{"compound": "ordered K1.5Na0.5ZnH4", "space_group": "P-3m1", "method": "ML-r2SCAN meta-GGA", "in-plane electron effective mass m*ab [m0]": 0.53}
{"compound": "Ca(BF4)2", "space_group": "P2_1/c", "method": "ML-r2SCAN shifted to the HSE06 gap", "index of refraction at 589 nm": 1.37}
{"compound": "Li2Zn(SeO4)2", "space_group": "P2_1/c", "system": "temperature: 300 K", "method": "ML-r2SCAN+U", "median velocity of the phonons responsible for heat conduction [km/s]": 2.33}
{"compound": "Ba5Hg19", "space_group": "Fmmm", "method": "ML-r2SCAN meta-GGA", "absorptive part of the interband relative permittivity at 1 eV": 33.1}
{"compound": "Ac2NiPtO6", "space_group": "P2_1/c", "system": "F dopant on an O site (F(O)), in the growth limit that most favours this defect", "method": "ML-r2SCAN with HSE06 band edges", "remark": "further charges may be stable", "E_f(q = +1, EF = E_VBM) [eV]": -0.19}
{"compound": "Ru3Be", "space_group": "R-3m", "method": "ML-r2SCAN meta-GGA", "density of electronic states at εF [per eV per atom]": 0.80}
{"compound": "In2WO6", "space_group": "P321", "method": "ML-DD-r2SCANH with spin-orbit coupling", "DD-r²SCANH direct–fundamental gap difference Eg,dir − Eg [eV]": 0.035}
{"compound": "YScAg4", "space_group": "P4/mmm", "method": "ML-r2SCAN meta-GGA", "wavelength at the reflectance minimum [nm]": 499}
{"compound": "TiSnSb", "space_group": "Fddd", "method": "ML-r2SCAN meta-GGA", "longitudinal sound velocity vL [km/s]": 4.67}
{"compound": "RbGa2Ge2HO7", "space_group": "P2_1/c", "method": "ML-r2SCAN+rVV10", "lattice vibrational free energy at 298 K [meV per atom]": 52}
{"compound": "Zn2In2O5", "space_group": "P6_3/mmc", "method": "ML-HSE06 hybrid DFT", "estimated direct band gap with SOC [eV]": 2.41}
{"compound": "Cs2LiAlSb2", "space_group": "Ibam", "method": "ML-r2SCAN+rVV10", "mh* (∥ c) [m0]": 0.71}